Hf9Zr9Sc2Ni4Sn12 (space group P3m1, #156) by ML-DFT-r2SCAN → bulk modulus K 117 GPa
CuAl2SbO6 (space group Pmm2, #25) by ML-r2SCAN+rVV10 → bulk modulus K 171 GPa
Th2RuSi3 (space group Imm2, #44) by ML-DFT-r2SCAN → bulk modulus K 125 GPa
YGaMoO6 (space group Cm) by ML-DFT-r2SCAN → bulk modulus K 131 GPa
Rh2GaIn (space group P4/mmm, #123) by ML-DFT-r2SCAN → bulk modulus K 188 GPa
Mn6Rh5Al (space group Cmmm, #65) by ML-DFT-r2SCAN → bulk modulus K 162 GPa
BaZn2Ge3S7 (space group Ibca, #73) by ML-r2SCAN+rVV10 → bulk modulus K 43 GPa
Mg8V8ZnSi7O40 (space group P222, #16) by ML-r2SCAN+U → bulk modulus K 146 GPa
Sc7SnAs2 (space group I4/mmm, #139) by ML-DFT-r2SCAN → bulk modulus K 77 GPa
BaNiPd4In2 (space group R-3m, #166) by ML-DFT-r2SCAN → bulk modulus K 80 GPa
LiHf3Pd2N (space group Pmma, #51) by ML-DFT-r2SCAN → bulk modulus K 144 GPa
Sr3IrGe3 (space group C2/m, #12) by ML-DFT-r2SCAN → bulk modulus K 51 GPa
Nb3GaCN (space group P-3m1) by ML-DFT-r2SCAN → bulk modulus K 222 GPa
PuNi2B2 (space group I4/mmm) by ML-DFT-PBEsol → bulk modulus K 177 GPa
TmNi4Ag (space group F-43m, #216) by ML-DFT-r2SCAN → bulk modulus K 157 GPa
CuMn2Te4 (space group Fd-3m, #227) by ML-r2SCAN+rVV10 → bulk modulus K 59 GPa
La4SbPSe2 (space group P2/m) by ML-r2SCAN+rVV10 → bulk modulus K 70 GPa
Fe19Ge12W3N3 (space group P4mm, #99) by ML-r2SCAN+rVV10 → bulk modulus K 150 GPa
NaBaP (space group F-43m, #216) by ML-DFT-r2SCAN → bulk modulus K 32 GPa
GdYScSbO7 (space group Imma, #74) by ML-DFT-r2SCAN → bulk modulus K 177 GPa
Sb4Te5S (space group R-3m) by ML-r2SCAN+rVV10 → bulk modulus K 32 GPa
AgBr2 (space group C2/m, #12) by ML-r2SCAN+rVV10 → bulk modulus K 21 GPa
Ba2AlCu5Sn2Pt12 (space group P4/mmm, #123) by ML-DFT-r2SCAN → bulk modulus K 141 GPa
Eu2Ge2In (space group C2/c, #15) by ML-DFT-r2SCAN → bulk modulus K 49 GPa
PtZn4Ir5 (space group P4/mmm, #123) by ML-DFT-r2SCAN → bulk modulus K 248 GPa
Zr15CrGe6As7 (space group Cmce, #64) by ML-DFT-r2SCAN → bulk modulus K 128 GPa
CaCs(SO4)2 (space group P-1) by ML-DFT-r2SCAN → bulk modulus K 29 GPa
Y2Pd3Ge2 (space group C2/m, #12) by ML-DFT-r2SCAN → bulk modulus K 115 GPa
Ba2LuMn3Ir7W (space group Pm) by ML-DFT-r2SCAN → bulk modulus K 120 GPa
RaCu2V2O8 (space group Fmm2, #42) by ML-r2SCAN+U → bulk modulus K 77 GPa
La2Ni3AgGe4 (space group P-4m2, #115) by ML-DFT-r2SCAN → bulk modulus K 113 GPa
Co3InS2 (space group I4/mmm, #139) by ML-DFT-r2SCAN → bulk modulus K 75 GPa